Zn2Ge3Bi2Se12 (R3, #146), at 300 K | ML-r2SCAN meta-GGA | phonon frequency below which 50% of the heat is carried 19.2 1/cm